Calculated results with some random noise added

## polar orthorhombic hafnia (space group Pca2₁), scandium–strontium complex (Sc_{Hf}–Sr_{Hf})
approximate HSE06 hybrid DFT results
binding energy (positive if they attract) (between neutral defects): 0.56 eV

## α-aluminum oxide, germanium–titanium complex (Ge_{Al}–Ti_{Al})
approximate HSE06 hybrid DFT results
remark: some electrons of Ge_Al–Ti_Al(-3) may be the host's own
binding energy (positive if they attract) (Ge_Al(-2) + Ti_Al(-1) → Ge_Al–Ti_Al(-3)): -0.51 eV